Machine-learning estimates, not calculations

Calculations on an Ag(001)/NbC(001) stack with surrogate r²SCAN+rVV10 (remark: this method has passed no lab check, and failed one on pairs that react) yield a work of separation of 1.7 J/m².
Calculations on a Cu(111)/LaAlO3(10−14) stack with surrogate r²SCAN+rVV10 (remark: this method failed a lab check: a work of adhesion's change between two substrates) yield a work of separation of 1.1 J/m².
With surrogate r²SCAN+rVV10, we obtain for V8N(110)/hexagonal Co(10-11) a work of separation of 4.6 J/m².
Calculations on TaTe2(20-1)/Nb2Se(001) with surrogate r²SCAN+rVV10 yield a work of separation of 0.7 J/m².
With surrogate r²SCAN+rVV10, we obtain for In(101) on LiGaO2(100) (β-NaFeO2 structure) (remark: this method failed a lab check: a work of adhesion's change between two substrates) a work of separation of 1.2 J/m².
Calculations on bcc W(110)/Mo2GaC(10-10) with surrogate r²SCAN+rVV10 yield a work of separation of 3.2 J/m².
Calculations on a Ta(110)/SnO2(110) stack with surrogate r²SCAN+rVV10 (remark: this method failed a lab check: a work of adhesion's change between two substrates) yield a work of separation of 3.3 J/m².
With surrogate r²SCAN+rVV10, we obtain for Fm-3m TbAs(100) on Fm-3m Au(111) a work of separation of 1.6 J/m².
With surrogate r²SCAN+rVV10, we obtain for Fm-3m TbN(100) on Fm-3m ZrO2(110) a work of separation of 2.2 J/m².
Calculations on Ag2ZnSnS4(110)/RbF(100) with surrogate r²SCAN+rVV10 yield a work of separation of 0.3 J/m².
Calculations on Pt(100)/La2O2Se(0001) with surrogate r²SCAN+rVV10 (remark: this method failed a lab check: work of separation) yield a work of separation of 1.7 J/m².
With surrogate r²SCAN+rVV10, we obtain for NbTe2(10-1)/MgTe2(100) (remark: this method failed a lab check: work of separation) a work of separation of 0.2 J/m².
Calculations on ThRh3(111)/Ta5Ge3(101) with surrogate r²SCAN+rVV10 yield a work of separation of 4.3 J/m².
With surrogate r²SCAN+rVV10, we obtain for Fd-3m LaNi2(111) on R-3m CdCl2(0001) (remark: this method failed a lab check: work of separation) a work of separation of 0.7 J/m².
Calculations on Cmmm Ta5B6(010) on P2/c ScTaO4(010) with surrogate r²SCAN+rVV10 (remark: this method failed a lab check: work of separation) yield a work of separation of 1.2 J/m².
With surrogate r²SCAN+rVV10, we obtain for Tl(0001)/LaGa2(10-12) a work of separation of 1.4 J/m².